{"compound": "amorphous Si0.79Zr0.1Ca0.05B0.06O1.126N0.53", "method": "ML-r2SCAN", "remark": "a learned potential made the glass", "low-frequency dielectric constant": 6.81}
{"compound": "orthorhombic LiC (101)/rhombohedral SbI3 (10-11), fit 2", "method": "ML-r2SCAN+rVV10", "remark": "this method failed a lab check", "ideal work of separation [J/m2]": 0.23}